Machine-learning estimates, not calculations

crystal & functional & W_sep [J/m^2] \\
\hline
MnPt(001) (P4/mmm) deposited on Y2BiO2(001) (I4/mmm) & surrogate r2SCAN+rVV10 & 2.95 \\
CuSe2(101) (Pnnm) deposited on ThNi2(10-10) (P6/mmm) & surrogate r2SCAN+rVV10 & 3.44 \\